Estimates, from a fitted model

# ML-estimated volume per atom [Å³ per atom]; ML-estimated Debye characteristic temperature [K]
NaC5O4NH8: 9.28 350
MgV2O2F8: 13.88 340
S5H4C5Cl13N: 20.9 170
SeVCl3F6: 19.03 180
Re4O5: 11.33 400
H4C5SBrNO3: 12.38 240
NaGe2BTe6: 30.1 150
CsCr4Co3O12: 12.97 390